Machine-learning estimates, not calculations

With estimated DFT-HSE06, we obtain for Cl on Si's site next to H on C's site in 3C-SiC [F-43m] (remark: shallow levels aren't counted) a transition level above valence band (0/-1) of 2.12 eV. Calculations on the Cr$_\text{i}$-C$_\text{O}$ complex in monoclinic HfO$_2$ [P2$_1$/c, #14] with surrogate DFT-HSE06 (remark: shallow levels aren't counted) yield a transition level below conduction band (+1/0) of 2.74 eV.